Estimates for ideal, clean interfaces

V3Sn (110)/CaO (100); estimated r2SCAN+rVV10 (remark: this method failed a lab check: work of separation); ideal work of separation (W_sep) 1.87 J/m²
I4/mmm Pt2Si(100) on I4/mmm Rb2HgO2(001); estimated r2SCAN+rVV10 (remark: this method failed a lab check: work of separation); ideal work of separation (W_sep) 0.43 J/m²